Machine-learning estimates, not calculations

formula & functional & remark & ideal work of separation (W_sep) [J m-2] \\
\hline
Pmn21 Ag3PS4(100) on F-43m BAs(100) & ML-predicted r2SCAN+rVV10 & - & 1.32 \\
Ti₂AlC(0001)/YbIn(100) & ML-predicted r2SCAN+rVV10 & - & 3.31 \\
OsSi(100)/CaIr₂P₂(101̄0) & ML-predicted r2SCAN+rVV10 & - & 2.83 \\
AlB₂(101̄1)/Ni₃N(101̄1) & ML-predicted r2SCAN+rVV10 & - & 4.39 \\
Fm-3m Co2FeAl(110) on Pm-3n V3Ge(110) & ML-predicted r2SCAN+rVV10 & - & 4.82 \\
Yb(111)/CaH₂(011) & ML-predicted r2SCAN+rVV10 & this method failed a lab check: work of separation & 1.06 \\
Fe(100)/NbRh₃(100) & ML-predicted r2SCAN+rVV10 & - & 4.7 \\
P63/mmc Ti2GaN(0001) on Pnma Nb2C(100) & ML-predicted r2SCAN+rVV10 & - & 3.61 \\
PdCu₃(110)/SiC(110) (F4̄3m) & ML-predicted r2SCAN+rVV10 & this method failed a lab check: work of separation & 2.9 \\
LaRh(010)/La₂O₂S(0001) & ML-predicted r2SCAN+rVV10 & this method failed a lab check: work of separation & 0.84 \\
ZnAs(100)/MgI₂(0001) & ML-predicted r2SCAN+rVV10 & - & 0.17 \\
Im-3m V(100) on F-43m BeTe(100) & ML-predicted r2SCAN+rVV10 & this method failed a lab check: work of separation & 2.25 \\